Machine-learning estimates, not calculations

At the surrogate HSE06 level, P on O's site next to W on Y's site in bixbyite Y2O3 shows a binding energy (attraction positive) for P_O(-1) + W_Y(+2) → P_O–W_Y(+1) of 2.11 eV. According to ML-estimated HSE06, an interstitial N atom directly beside a single Nb atom replacing Ga in zinc-blende GaAs in F-43m has a binding energy (positive if they attract) (Fermi level at mid-gap) of 1.14 eV.